orthorhombic Cu₄HgSn (Cmcm) | ML-r2SCAN | cohesive energy Ec including the spin-orbit interaction 3.07 eV atom⁻¹
tetragonal Ca₂IrPt₃Si₄ (P4̄m2) | ML-r2SCAN | cohesive energy Ec including the spin-orbit interaction 5.50 eV atom⁻¹
Cu5Ge2S7 (Cc) | ML-r2SCAN | cohesive energy Ec including the spin-orbit interaction 3.82 eV atom⁻¹
trigonal KLiZn₂As₂ (P3̄m1) | ML-r2SCAN+rVV10 | cohesive energy Ec including the spin-orbit interaction 2.64 eV atom⁻¹
In3HfZr3 (P63/m) | ML-r2SCAN | cohesive energy Ec including the spin-orbit interaction 4.55 eV atom⁻¹
orthorhombic LiThCu₄ (Cmmm) | ML-r2SCAN | cohesive energy Ec including the spin-orbit interaction 3.89 eV atom⁻¹
trigonal GdScWO₆ (P321) | ML-r2SCAN | cohesive energy Ec including the spin-orbit interaction 6.85 eV atom⁻¹
tetragonal Y₁₀Lu₅Fe₂Sb₃Ru₄ (I4/mcm) | ML-r2SCAN | cohesive energy Ec including the spin-orbit interaction 4.83 eV atom⁻¹